According to ML-LDA, the (010) surface of InAl2N3 (Cmc21) has an ionisation energy of 5.60 eV.
At the ML-BEEF-vdW, on RPBE's structures level, a (100) slab of Sb4Cr3LiAs4 (Pm) shows a Cl adsorption energy (BEEF-vdW) of -0.98 eV.
At the ML-HSE06 level, Y3ZrTiH9 (C2) shows an estimated energy band gap of 0.15 eV.
According to ML-r²SCAN, intermetallic NbPd7 (Cmmm) has a modulus of rigidity (G) of 71 GPa.
According to ML-r²SCAN, titanium gold carbide (Ti4Au2C3) (P-3m1) has a formation energy of -0.79 eV/atom.
According to ML-HSE06, RbTl2HgBr5 (I4/mcm) has an estimated energy band gap of 2.61 eV.
According to ML-r2SCAN+rVV10 with HSE06 band edges, Nb3Sn(111) deposited on ScAlO3(100) (remark: this method failed a lab check) has a Schottky barrier to the conduction band of 1.97 eV.
At the ML-r²SCAN level, barium cerium cobalt nitride (BaCe2CoN4) (Cmcm) shows a modulus of rigidity (G) of 58 GPa.